a-Se59Si37S4 by ML-r2SCAN+rVV10 (remark: a learned potential made the glass) => Young's modulus E 15.7 GPa
a-Zr63N28Pd9 by ML-r²SCAN (remark: a learned potential made the glass; the modulus is about 15% above a fully relaxed glass's) => Young's modulus E 131 GPa
amorphous N35Fe35B30 by ML-r²SCAN (remark: a learned potential made the glass; the modulus is about 15% above a fully relaxed glass's) => Young's modulus E 159 GPa
a-SnO2-Ga2O3-ZnO-HfO2 (26.6 mol% ZnO, 15.6 mol% Ga2O3 and 5.8 mol% HfO2, balance SnO2) by ML-r2SCAN+rVV10 (remark: a learned potential made the glass) => Young's modulus E 123 GPa
amorphous Hf83Ti10Pb7 oxide by ML-r2SCAN+rVV10 (remark: a learned potential made the glass) => Young's modulus E 135 GPa
a-Ga30Ge28Se25Te17 by ML-r2SCAN+rVV10 (remark: a learned potential made the glass) => Young's modulus E 46.3 GPa
amorphous Sn67Si22H11 at 2.823 g/cm³ by ML-r2SCAN+rVV10 (remark: a learned potential made the glass) => Young's modulus E 97 GPa
amorphous Al2O3/Ta2O5-doped HfO2 (8 mol% Al2O3 and 6.9 mol% Ta2O5) by ML-r2SCAN+rVV10 (remark: a learned potential made the glass) => Young's modulus E 146 GPa
Ni52Hf48 metallic glass by ML-r²SCAN (remark: a learned potential made the glass; the modulus is about 15% above a fully relaxed glass's) => Young's modulus E 103 GPa
a-GeO2-SiO2-TiO2 (45 mol% SiO2 and 5 mol% TiO2, balance GeO2) by ML-r2SCAN+rVV10 (remark: a learned potential made the glass) => Young's modulus E 53 GPa
a-Al2O3-GeO2-CaO (13.8 mol% GeO2 and 13.8 mol% CaO, balance Al2O3) by ML-r2SCAN+rVV10 (remark: a learned potential made the glass) => Young's modulus E 142 GPa
Mg74Mo26 metallic glass by ML-r²SCAN (remark: a learned potential made the glass; the modulus is about 15% above a fully relaxed glass's) => Young's modulus E 58 GPa
a-TiO2-Sc2O3-HfO2-Ga2O3 (21.8 mol% HfO2, 10.9 mol% Sc2O3 and 4 mol% Ga2O3, balance TiO2) by ML-r2SCAN+rVV10 (remark: a learned potential made the glass) => Young's modulus E 131 GPa
a-ZrO2-TiO2-SrO (39 mol% TiO2 and 10 mol% SrO, balance ZrO2) by ML-r2SCAN+rVV10 (remark: a learned potential made the glass) => Young's modulus E 120 GPa
a-Sb53Si34As13 by ML-r2SCAN+rVV10 (remark: a learned potential made the glass) => Young's modulus E 45.1 GPa
amorphous Si73Al16B11 oxynitride with 34% N by ML-r2SCAN+rVV10 (remark: a learned potential made the glass) => Young's modulus E 123 GPa
a-S85Zr9Te6 by ML-r2SCAN+rVV10 (remark: a learned potential made the glass) => Young's modulus E 14.0 GPa
a-TiO2-SiO2-GeO2 (30 mol% SiO2 and 21 mol% GeO2, balance TiO2) by ML-r2SCAN+rVV10 (remark: a learned potential made the glass) => Young's modulus E 72 GPa
Fe62B24Nb14 metallic glass by ML-r²SCAN (remark: a learned potential made the glass; the modulus is about 15% above a fully relaxed glass's) => Young's modulus E 180 GPa
a-Zr0.52La0.23Hf0.13Al0.12O0.73N0.73 by ML-r2SCAN+rVV10 (remark: a learned potential made the glass) => Young's modulus E 124 GPa
amorphous B52Si48 oxynitride with 38% N by ML-r2SCAN+rVV10 (remark: a learned potential made the glass) => Young's modulus E 84 GPa
Zr77Cr23 metallic glass (density 2.901 g/cm³) by ML-r2SCAN+rVV10 (remark: a learned potential made the glass) => Young's modulus E 101 GPa
a-Al2O3-Nb2O5-SiO2 (34.7 mol% SiO2 and 25.6 mol% Nb2O5, balance Al2O3) by ML-r2SCAN+rVV10 (remark: a learned potential made the glass) => Young's modulus E 95 GPa
a-Ba0.47Si0.43Al0.1O0.72N0.5 by ML-r2SCAN+rVV10 (remark: a learned potential made the glass) => Young's modulus E 66 GPa